A fitted model's guesses:

With ML-r2SCAN and HSE06, we obtain for Rb4Cu3AgF20 (space group I4mm, no. 107) a position of the strongest infrared absorption band of 586 cm-1.
With ML-r2SCAN meta-GGA, we obtain for Li5AgTa2Te8 (space group P-42m, no. 111) (at 300 kelvin) a heat-capacity-weighted anharmonic phonon linewidth as a percentage of frequency of 2.93.
With ML-r2SCAN meta-GGA, we obtain for Zr6Sc18Si3SnTe3Ir (space group P1) a cell volume per atom of 22.0 Å^3/atom.
Calculations on Y4ZnGa (space group C2/m, no. 12) with ML-r2SCAN meta-GGA yield a C33 of 100 GPa.
With ML-r2SCAN shifted to the HSE06 gap, we obtain for Rb2LiFe(CN)6 (space group Cc, no. 9) an optical absorption edge at 1 μm⁻¹ (direct transitions only) of 3.20 eV.
Calculations on SrZr2Al3Ag3Sn (space group R3m, no. 160) with ML-r2SCAN meta-GGA yield a small-sphere absorption in water over the 400–700 nm range of 14.2 μm²/μm³.
With ML-r2SCAN+rVV10 and r2SCAN, we obtain for Rb2CuWS4 (space group Fddd, no. 70) a polaron binding energy Ep (holes) of 75 meV.
With ML-r2SCAN meta-GGA, we obtain for Ce2Ni4Sn3 (space group Cmce, no. 64) an Im ε_inter at ħω = 1.25 eV of 28.1.
Calculations on PaRh2B2C (space group I4/mmm, no. 139) with ML-r2SCAN meta-GGA yield a reflectivity for light of wavelength 633 nm of 53.0 %.
With ML-DD-r2SCANH, we obtain for ordered Ga0.5Al0.5F3 (space group P312, no. 149) a difference between the lowest direct and fundamental band gaps (E_dir − Eg) in DD-r2SCANH of 0.019 eV.
Calculations on BaTeS (space group Cmcm) with ML-HSE06 hybrid DFT yield a refraction index of 2.52.
With ML-r2SCAN meta-GGA, we obtain for AlNb4Zn (space group P-3m1, no. 164) a lowest bulk plasmon energy of 19.2 eV.
With ML-r2SCAN meta-GGA, we obtain for SrMg2Ag2Ga2 (space group R-3m, no. 166) an Im ε_inter at ħω = 0.5 eV of 61.
Calculations on Cd(0001) on TaSi2(10−11) (C40 structure) with ML-r2SCAN+rVV10 (remark: this method failed a lab check) yield a work of adhesion (capped at twice the metal surface energy) of 0.91 J/m².
With ML-r2SCAN meta-GGA, we obtain for CaSnTa2O8 (space group P-3m1, no. 164) a Young's modulus of elasticity of 67 GPa.
Calculations on Mn4Cu2O (space group Fd-3m, no. 227) with ML-r2SCAN meta-GGA yield an Im ε_inter at ħω = 1.25 eV of 24.2.